1. Fm-3m ThO2(111) on Pm-3m K3OI(100): ML-r2SCAN+rVV10 with HSE06 band edges VBM of the film relative to the substrate -1.79 eV
2. I4/mmm Ca4As2O(001) on F-43m CdS(110): ML-r2SCAN+rVV10 with HSE06 band edges VBM of the film relative to the substrate 1.25 eV
3. I-4 Cu2ZnSnS4(100) on I-42d CuGaSe2(110): ML-r2SCAN+rVV10 with HSE06 band edges VBM of the film relative to the substrate -0.20 eV
4. Pmc21 AlGaN2(100) [wurtzite (11-20)] on Cmc21 Si2N2O(100), fit 4: ML-r2SCAN+rVV10 with HSE06 band edges VBM of the film relative to the substrate 0.49 eV
5. Ia-3 La<sub>2</sub>O<sub>3</sub>(110)/I4/mmm Li<sub>2</sub>CN<sub>2</sub>(213), coincidence cell 2: ML-r2SCAN+rVV10 with HSE06 band edges VBM of the film relative to the substrate -0.60 eV
6. P-3m1 Ba3MgNb2O9(0001) on R3m GeTe(11-20), fit 2: ML-r2SCAN+rVV10 with HSE06 band edges VBM of the film relative to the substrate -1.67 eV
7. Fm-3m MgO(100) on F-43m ZnSe(111)A: ML-r2SCAN+rVV10 with HSE06 band edges VBM of the film relative to the substrate -2.12 eV
8. R-3m RbHoS<sub>2</sub>(10-14)/R3m CsGeI<sub>3</sub>(11-20): ML-r2SCAN+rVV10 with HSE06 band edges (remark: 4f levels left out) VBM of the film relative to the substrate 0.08 eV
9. F-43m GaN(110)/Pm-3m SrTiO<sub>3</sub>(100): ML-r2SCAN+rVV10 with HSE06 band edges VBM of the film relative to the substrate 0.97 eV
10. P6<sub>3</sub>/mmc InSe(0001)/Pm-3m CsPbBr<sub>3</sub>(100): ML-r2SCAN+rVV10 with HSE06 band edges VBM of the film relative to the substrate -0.85 eV
11. C2/m Ga<sub>2</sub>O<sub>3</sub>(100)/Fd-3m La<sub>2</sub>Hf<sub>2</sub>O<sub>7</sub>(110): ML-r2SCAN+rVV10 with HSE06 band edges VBM of the film relative to the substrate -0.55 eV
12. Pnma ThS<sub>2</sub>(001)/Fd-3m Ge(100), coincidence cell 3: ML-r2SCAN+rVV10 with HSE06 band edges VBM of the film relative to the substrate -1.43 eV
13. P6<sub>3</sub>/mmc ScAl<sub>3</sub>C<sub>3</sub>(0001)/Pnnm InS(100): ML-r2SCAN+rVV10 with HSE06 band edges VBM of the film relative to the substrate 1.83 eV
14. P6<sub>3</sub>/m Si<sub>3</sub>N<sub>4</sub>(10-10)/Fm-3m SrO(100): ML-r2SCAN+rVV10 with HSE06 band edges VBM of the film relative to the substrate 1.19 eV
15. Pnma SrH<sub>2</sub>(100)/Fm-3m MnO(100): ML-r2SCAN+rVV10 with HSE06 band edges VBM of the film relative to the substrate -0.80 eV
16. Fm-3m KH(100) on C2/c LaNbO4(010): ML-r2SCAN+rVV10 with HSE06 band edges VBM of the film relative to the substrate 2.16 eV
17. P2/c Lu2WO6(001) on Fd-3m Si(110), fit 4: ML-r2SCAN+rVV10 with HSE06 band edges VBM of the film relative to the substrate -3.78 eV
18. C2/m Gd<sub>3</sub>BiO<sub>3</sub>(100)/I-42d CuInS<sub>2</sub>(101): ML-r2SCAN+rVV10 with HSE06 band edges (remark: 4f levels left out) VBM of the film relative to the substrate 1.41 eV
19. P-3m1 Nd<sub>2</sub>O<sub>3</sub>(0001)/I4/mmm Ba<sub>2</sub>SnO<sub>4</sub>(001): ML-r2SCAN+rVV10 with HSE06 band edges (remark: 4f levels left out) VBM of the film relative to the substrate -0.05 eV
20. P-3m1 MgCl2(0001) on R-3m TlBiS2(0001): ML-r2SCAN+rVV10 with HSE06 band edges VBM of the film relative to the substrate -4.90 eV
21. Fm-3m SrCl<sub>2</sub>(111)/I4/m Ga<sub>2</sub>Te<sub>5</sub>(100): ML-r2SCAN+rVV10 with HSE06 band edges VBM of the film relative to the substrate -2.10 eV
22. Pm-3m SrTiO<sub>3</sub>(100)/P-42<sub>1</sub>m BaS<sub>3</sub>(001): ML-r2SCAN+rVV10 with HSE06 band edges VBM of the film relative to the substrate 0.03 eV
23. F-43m InAs(110) on Imma MgB7(011), fit 2: ML-r2SCAN+rVV10 with HSE06 band edges VBM of the film relative to the substrate -0.01 eV
24. P-4m2 AlGaAs2(001) [zincblende (100)] on Pbca CdAs(001): ML-r2SCAN+rVV10 with HSE06 band edges VBM of the film relative to the substrate -0.22 eV
25. R-3m Sr<sub>3</sub>V<sub>2</sub>O<sub>8</sub>(01-12)/I4/mmm Ba<sub>2</sub>ZrO<sub>4</sub>(001): ML-r2SCAN+rVV10 with HSE06 band edges VBM of the film relative to the substrate -1.66 eV
26. P-3m1 ZrS<sub>2</sub>(0001)/P-3m1 La<sub>2</sub>O<sub>3</sub>(01-11): ML-r2SCAN+rVV10 with HSE06 band edges VBM of the film relative to the substrate -0.35 eV
27. R-3m KDyS2(10-14) on Pna21 BeSiN2(010), fit 2: ML-r2SCAN+rVV10 with HSE06 band edges (remark: 4f levels left out) VBM of the film relative to the substrate 0.76 eV
28. I4/mmm Bi2O2Te(103) on I-4 Cu2ZnSnS4(001): ML-r2SCAN+rVV10 with HSE06 band edges VBM of the film relative to the substrate 0.30 eV
29. P42/nmc HfO2(101) on F-43m AlP(111)B, fit 3: ML-r2SCAN+rVV10 with HSE06 band edges VBM of the film relative to the substrate -2.73 eV
30. Pnma SrZnO<sub>2</sub>(101)/I4/mmm Sm<sub>2</sub>O<sub>2</sub>Te(103): ML-r2SCAN+rVV10 with HSE06 band edges (remark: 4f levels left out) VBM of the film relative to the substrate -2.21 eV
31. Pmn2<sub>1</sub> Cu<sub>3</sub>PSe<sub>4</sub>(010)/Fm-3m Li<sub>2</sub>Se(111): ML-r2SCAN+rVV10 with HSE06 band edges VBM of the film relative to the substrate 0.13 eV
32. R-3m YOF(0001)/Fd-3m Si(100): ML-r2SCAN+rVV10 with HSE06 band edges VBM of the film relative to the substrate -3.59 eV